| compound | space group | method | elastic constant C13 [GPa] |
|---|---|---|---|
| MnN8NbSc3Ti3 | Pm, no. 6 | ML-r2SCAN | 125 |
| As4MnO7 | C2/m, no. 12 | ML-r2SCAN+rVV10 | 19 |